ML-r2SCAN meta-GGA predicts that amorphous Ta58Ca38Fe4 (remark: a learned potential made the glass) has a mass density ρm of 7.9 g/cc. ML-r²SCAN+rVV10 with HSE06 band edges predicts that Bi2In4S9 (001) (P2_1/m)/RuSi (110) (P2_13) has a hole barrier from Bi2In4S9 into RuSi of -1.4 eV. an ML model of a dielectric-dependent hybrid+SOC predicts that KTa0.5Sb0.5O3/LaAl0.5Sc0.5O3 on KNb0.5Sb0.5O3(001) (remark: this method failed a lab check) has an electron barrier from KTa0.5Sb0.5O3 into LaAl0.5Sc0.5O3 of 1.6 eV. ML-r2SCAN meta-GGA predicts that B on Si's site in SiC (P63mc) (remark: further charges may be stable) has a (0/-) thermodynamic transition level above the valence band edge of 0.3 eV. ML-r²SCAN+rVV10 with HSE06 band edges gives Ir (111)/paratellurite-structured TeO2 (100) an n-type barrier height of 2.2 eV. ML-PBEsol+SOC predicts that YCo2Al (P6_3/mmc) has a bulk resistivity at room temperature of 51 μΩ·cm. ML-r²SCAN+rVV10 gives ScCrO3 (R-3) (temperature: 300) a mean κ_lat at 300 K with no phonon–isotope scattering (r2SCAN phonon BTE) of 22 W/(m K). ML-r²SCAN with HSE06 band edges gives a Si-on-P substitution (Si_{P}) in PtP2 (P2_1/c) (remark: further charges may be stable) a (0/-) thermodynamic transition level above the valence band edge of 0.0 eV. ML-DD-RSH-CAM gives a Bi-on-S antisite defect (Bi_{S}) in BiSb2S5 (C2/m) (remark: further charges may be stable) a (0/-) thermodynamic transition level above the valence band edge of 0.6 eV. ML-HSE06 on a learned potential's paths predicts that Br migration by the vacancy mechanism in SnBr2 (Pnma) (charge: -1, path: the easiest) has an activation energy for migration of 0.3 eV. ML-r2SCAN meta-GGA predicts that the (122) surface of BaNdGaO4 (Amm2) (remark: 4f levels left out) has a valence band maximum below the vacuum level of 4.9 eV. ML-r2SCAN meta-GGA gives CaZr8 (I4/mmm) a K0 of 73 GPa. ML-r²SCAN+rVV10 predicts that the HfSiS/1L α-In2Se3 (octahedral In down) junction has an ideal work of separation (unrelaxed) of 0.3 J/m^2. ML-r2SCAN meta-GGA predicts that the (10-12) Ti3SnC2 surface (P6_3/mmc) has a work function of 3.5 eV. ML-r²SCAN+rVV10 predicts that Cs4K3NaCl8 (R-3m) has a mh* of 4 m0. ML-r²SCAN+U+rVV10 gives TlFeCl4 (P2_1/m) (at 300 K) a lattice thermal conductivity κl in the absence of isotopic disorder of 0.4 W/(m K). ML-r²SCAN+rVV10 predicts that Cs2KGdCl6 (Fm-3m) has a K0 of 21 GPa. ML-r2SCAN meta-GGA predicts that CoCr2N3 (Immm) has a predicted VBM–CBM gap of 0.0 eV. ML-r2SCAN meta-GGA gives the (112) surface of DyPtAl (Pnma) a surface formation energy of 1.4 J/m^2. ML-r²SCAN+rVV10 gives amorphous Mo71Si14Ti15 oxide (remark: a learned potential made the glass) a ΔEf of -2.5 eV/atom. ML-r²SCAN+rVV10 gives amorphous Ge79Zn21 oxide (remark: a learned potential made the glass) a modulus of elasticity of 54 GPa. ML-r²SCAN+U+rVV10 predicts that ZnMn3Al8O16 (P-4m2) has a K0 of 204 GPa. ML-HSE06, on the structure from r²SCAN predicts that Ca3SbBO3 (P6_3/mmc) has an ε∞ (HSE06) of 4.8. ML-r²SCAN+rVV10 with HSE06 band edges predicts that the NiSi2 (111) (Fm-3m)/CaGe2O5 (10-1) (P-1) interface (remark: this method failed a lab check) has an n-type barrier height of 1.1 eV. ML-r2SCAN meta-GGA gives TlV3O8 (Cmcm) a formation energy of -2.3 eV/atom. ML-r²SCAN+U predicts that Cs5K2Mn3I8Cl6 (P2_1/m) has a mh* of 4 m0. ML-r2SCAN meta-GGA predicts that AlBi3H6O6F6 (P-1) (at 300 K) has a lattice thermal conductivity κl in the absence of isotopic disorder of 1.8 W/(m K). ML-r2SCAN meta-GGA predicts that a Ru/a-SiO2 gate stack (remark: a learned potential made the glass; this method failed a lab check) has an effective work function of the metal on the dielectric of 4.4 eV. ML-r2SCAN meta-GGA predicts that the (013) Ni7Ir3 surface (Pmm2) has a surface formation energy of 2.2 J/m^2. ML-r²SCAN+rVV10 with HSE06 band edges predicts that K(110) on Ta2O5(111) (B-type pentoxide structure) has an n-type barrier height of 0.3 eV. ML-HSE06+SOC predicts that GaAs0.375Sb0.625/AlAs on InAs(001) (remark: this method failed a lab check) has a hole barrier from GaAs0.375Sb0.625 into AlAs of 0.8 eV. ML-HSE06+SOC gives the GaSb0.5As0.5/Al0.4375In0.5625As heterojunction on InAs0.25P0.75(001) (remark: this method failed a lab check) an electron barrier from GaAs0.5Sb0.5 into In0.5625Al0.4375As of 0.0 eV.